All results below come from a machine-learned surrogate that estimates what the named method would give; none is a calculation or measurement. Some random noise has been added.

Based on estimated HSE06, the binding energy (drop in energy from two distant neutral defects to one neutral pair) for diamond containing Ga on the C sublattice and an extra Ru atom between lattice sites as nearest neighbours is estimated at 5.8 eV.
The predicted defect-pair binding energy for the nearest-neighbour configuration of Au at a site normally held by Si and an extra Pd atom between lattice sites in zircon, ZrSiO4 (remark: all defects neutral), using estimated HSE06, is 4.9 eV.
Note that the estimated HSE06 pair binding strength (energy by which the neutral pair lies below its separate neutral constituents) for the C_Zr substitutional defect in the first coordination shell of one Al atom in an interstitial position in ZrO2 is 2.9 eV.
For the binding energy of a single Nb interstitial with the S_i defect as its nearest neighbour in WSe2 (P63/mmc) (remark: all defects neutral), estimated HSE06 yields 1.8 eV.
This section concerns the La_Zn substitutional defect and the S vacancy in adjacent positions in the ZnS lattice, whose neutral-state binding energy in estimated HSE06 is about 1.68 eV.
In this work, the binding energy for the product of an extra Pd atom between lattice sites falling into a vacant O site in Al2O3 (R-3c) (remark: all defects neutral) at the estimated HSE06 level is about 5.47 eV.
The defect-pair binding energy that estimated HSE06 assigns to an interstitial Zr atom immediately neighbouring a single Sn vacancy in litharge-type SnO (remark: all defects neutral) is 3.6 eV.
For a single Sb atom replacing N paired with the Cl-on-N substitution at nearest-neighbour distance in BN (P63/mmc), the binding energy (energy released when two neutral defects form a neutral pair) at the estimated HSE06 level of theory is 1.1 eV.
